Properties predicted by machine learning.

Calculations on Sb on the Sn site (Sb_Sn) in Ag2BeSnS4 in I-4, No. 82 with ML-r2SCAN with HSE06 band edges (remark: further charges may be stable) yield an acceptor ionization energy (−1/0) of 1.61 eV.